Output of a DFT surrogate for real and hypothetical materials:

Calculations on Sr₂FeO₃Br [No. 129] with ML-r2SCAN+U+rVV10 (remark: without LO-TO splitting) yield a top zone-centre optical mode of 656 cm-1.
With ML-r²SCAN, we obtain for NaAgSiF₆ [No. 33] (remark: without LO-TO splitting) a top zone-centre optical mode of 773 cm-1.
Calculations on SrSeS₂ [No. 113] with ML-r2SCAN+rVV10 (remark: without LO-TO splitting) yield a top zone-centre optical mode of 382 cm-1.
With ML-r²SCAN, we obtain for Gd₁₁Lu₅Br₂₄ (gadolinium lutetium bromide) [No. 5] (remark: without LO-TO splitting) a top zone-centre optical mode of 211 cm-1.
With ML-r²SCAN, we obtain for RaGa2O4 [Cc] (remark: without LO-TO splitting) a top zone-centre optical mode of 777 cm-1.
With ML-r²SCAN, we obtain for Mg2WO4(SeO3) [P21] (remark: without LO-TO splitting) a top zone-centre optical mode of 989 cm-1.
Calculations on Sr2MnTiO5 [Ima2] with ML-r2SCAN+U (remark: without LO-TO splitting) yield a top zone-centre optical mode of 757 cm-1.
Calculations on Pb3MnO4 [Pmn21] with ML-r²SCAN (remark: without LO-TO splitting) yield a top zone-centre optical mode of 558 cm-1.
Calculations on Rb2PuMn2Br5O5 [P-1] with ML-r2SCAN+rVV10 (remark: without LO-TO splitting) yield a top zone-centre optical mode of 854 cm-1.
With ML-r2SCANh, we obtain for LiTl2ZnAlS4 [C222] (remark: without LO-TO splitting) a top zone-centre optical mode of 480 cm-1.
Calculations on Mn₃ZnH₄O₆ [No. 2] with ML-PBE0 (remark: without LO-TO splitting) yield a top zone-centre optical mode of 3354 cm-1.
With ML-r2SCAN0, we obtain for HfSnO4 [I-4m2] (remark: without LO-TO splitting) a top zone-centre optical mode of 768 cm-1.
With ML-r²SCAN, we obtain for AlCaGaC₂ (aluminum calcium gallium carbide) [No. 14] (remark: without LO-TO splitting) a top zone-centre optical mode of 717 cm-1.
Calculations on Ag₂TiGe₄O₁₁·2H₂O [No. 90] with ML-r²SCAN (remark: without LO-TO splitting) yield a top zone-centre optical mode of 3435 cm-1.
Calculations on Nd2ScInS6 [R3] with ML-r²SCAN (remark: without LO-TO splitting) yield a top zone-centre optical mode of 336 cm-1.
With ML-r²SCAN, we obtain for Th₄Ti₇WC₁₀ (thorium titanium tungsten carbide) [No. 11] (remark: without LO-TO splitting) a top zone-centre optical mode of 723 cm-1.
Calculations on Li4LaMn3Ge2O11 [Pnma] with ML-r2SCAN+U (remark: without LO-TO splitting) yield a top zone-centre optical mode of 788 cm-1.
With ML-r2SCAN+rVV10, we obtain for C7H7NiN7O [Cc] (remark: without LO-TO splitting) a top zone-centre optical mode of 3422 cm-1.
Calculations on TlBeCrS₃ (thallium beryllium chromium sulfide) [No. 2] with ML-HSEsol (remark: without LO-TO splitting) yield a top zone-centre optical mode of 585 cm-1.
With ML-r²SCAN, we obtain for TmMn₃NiO₈ (thulium manganese nickel oxide) [No. 100] (remark: without LO-TO splitting) a top zone-centre optical mode of 700 cm-1.
Calculations on As₂TeSe₄ [No. 62] with ML-r²SCAN (remark: without LO-TO splitting) yield a top zone-centre optical mode of 284 cm-1.
Calculations on Ag₂CdGeSe₃S [No. 8] with ML-r2SCAN+rVV10 (remark: without LO-TO splitting) yield a top zone-centre optical mode of 353 cm-1.
Calculations on SnS (tin sulfide) [No. 146] with ML-r2SCAN+rVV10 (remark: without LO-TO splitting) yield a top zone-centre optical mode of 274 cm-1.
With ML-r²SCAN, we obtain for Nd2Si2O7 [P21/c] (remark: without LO-TO splitting) a top zone-centre optical mode of 1088 cm-1.